KRh₂Sb₂ (space group P4/nmm, no. 129), (0 0 1) face by ML-r2SCAN meta-GGA → WF 1.89 eV
Ag₃Se₄V (space group P-43m, no. 215), (1 1 0) face, from the bulk band edges by ML-HSE06 hybrid DFT → ionization potential 4.97 eV
Al₀.₁₈₇₅Ga₀.₈₁₂₅As₀.₄₃₇₅P₀.₅₆₂₅/AlGaAs (56.25% Al) heterojunction, (001) orientation, at the in-plane lattice constant of GaAs by ML-HSE06 with spin–orbit coupling (remark: this method failed a lab check) → conduction band step from Al₀.₁₈₇₅Ga₀.₈₁₂₅As₀.₄₃₇₅P₀.₅₆₂₅ to Al₀.₅₆₂₅Ga₀.₄₃₇₅As 0.12 eV
ZnS(10-10) (P6₃mc) [4H polytype] on BiO₂(11-1) (C2/c) by ML-r²SCAN+rVV10 with HSE06 band edges → valence band step from BiO₂ to ZnS 1.14 eV
STi₂Zr (space group Cmc2₁, no. 36), (1 1 0) face by an ML model of the study of adsorption in HSE06+D4 (starting from r²SCAN's structures) → H adsorption energy (HSE06+D4) -1.36 eV
ZrSe₃(001) (P2₁/m) on LiBr(100) (Fm-3m) by ML-r²SCAN+rVV10 with HSE06 band edges → valence band step from LiBr to ZrSe₃ 1.24 eV
Ga₃P₄Sc (space group I-4, no. 82), silicon dopant on a gallium site (Si(Ga)) by ML-r²SCAN with HSE06 band edges (remark: further charges may be stable) → (0/+1) CTL above the VBM 2.08 eV
CdMgTe (50% Cd)/CdTe heterojunction, (001) orientation, at the in-plane lattice constant of ZnTe by ML-HSE06 with spin–orbit coupling (remark: this method failed a lab check) → conduction band step from Cd₀.₅Mg₀.₅Te to CdTe -0.46 eV